Estimated by a model fitted to DFT

estimated HSE06 predicts that Sc on O's site next to interstitial Ni in bixbyite Sc2O3 has a binding energy associated with Sc_O(+5) + Ni_i(+1) → Sc_O–Ni_i(+6) of -0.85 eV.
ML-HSE06 hybrid DFT predicts that Re on B's site next to interstitial vanadium (V, which isn't a vacancy) in BN in F-43m has a complex binding energy (Re_{B}²⁺ + vanadium_{i}²⁺ → (Re_{B}-vanadium_{i})⁴⁺, positive means attraction) of -1.74 eV.
ML-predicted HSE06 gives Ge in place of one Cu atom beside a Ge_Cu substitution in Cu2O in Pn-3m a binding energy when E_F lies at mid-gap of -0.4 eV.
ML-HSE06 predicts that the nearest-neighbour configuration of the Ca_Zn substitutional defect and the Ag_Zn substitutional defect in zinc-blende ZnS has a reaction energy gain for Ag_Zn(-1) + Ca_Zn(0) → Ag_Zn–Ca_Zn(-1) of 0.04 eV.
surrogate HSE06 gives the Co_i-K_i complex in tetragonal rutile SnO2 a binding energy (positive if they attract) (between neutral defects) of -0.21 eV.
surrogate HSE06 gives the nearest-neighbour pair of Mg occupying one Si site and substitutional Sc on the Si site in low quartz (SiO2) a binding energy (positive if they attract) (Fermi level at mid-gap) of -0.91 eV.
estimated HSE06 gives a vacancy of Hf next to interstitial Fe in polar orthorhombic HfO2 a stabilization energy of the pair in v_Hf(-4) + Fe_i(-2) → v_Hf–Fe_i(-6) of 0.04 eV.
ML-estimated HSE06 predicts that the Al_Hf-Na_Zr pair in Hf0.5Zr0.5O2 in hafnia's polar orthorhombic form, with Hf and Zr in alternate (001) planes has a neutral-state association energy of 1.4 eV.
ML-HSE06 predicts that substitutional Be on the Ge sublattice next to C at a Ge site in diamond-cubic Ge in Fd-3m has a binding energy of the complex formed via Be_Ge(-2) + C_Ge(0) → Be_Ge–C_Ge(-2) of 0.05 eV.
ML-estimated HSE06 gives the P_Mg-Sn_Mg complex in rock-salt MgO a binding energy at E_F = mid-gap of -0.17 eV.
ML-HSE06 predicts that Hf on the Ga sublattice in the first coordination shell of the Al_Ga substitutional defect in cubic GaAs has an association energy for Al_Ga(0) + Hf_Ga(+1) → Al_Ga–Hf_Ga(+1) of -0.01 eV.
ML-HSE06 gives the Na-on-Ga substitution next to the Sc_Ga substitutional defect in wurtzite GaN a binding energy of the pair in charge state 0 of 0.09 eV.